{"formula": "trigonal ScZr2Pt3", "sg": "No. 164", "xc": "ML-r2SCAN", "sunlight absorbed by an opaque piece [%]": 36.7}
{"formula": "orthorhombic Ca3Au3Ti8", "sg": "No. 44", "xc": "ML-r2SCAN", "sunlight absorbed by an opaque piece [%]": 43.1}
{"formula": "hexagonal Ti12Tl2AgS3N6", "sg": "No. 187", "xc": "ML-r2SCAN", "sunlight absorbed by an opaque piece [%]": 41.0}
{"formula": "rhombohedral Sc2Cr3W", "sg": "No. 166", "xc": "ML-r2SCAN", "sunlight absorbed by an opaque piece [%]": 39.9}
{"formula": "hexagonal SrCuIr2", "sg": "No. 194", "xc": "ML-r2SCAN", "sunlight absorbed by an opaque piece [%]": 47.7}
{"formula": "orthorhombic Ga3CrAg2", "sg": "No. 65", "xc": "ML-r2SCAN", "sunlight absorbed by an opaque piece [%]": 34.9}
{"formula": "HoAu2Zr2", "sg": "I4/mmm", "xc": "ML-r2SCAN", "sunlight absorbed by an opaque piece [%]": 42.5}
{"formula": "ZrRh2IrCo", "sg": "P4/mmm", "xc": "ML-r2SCAN", "sunlight absorbed by an opaque piece [%]": 38.1}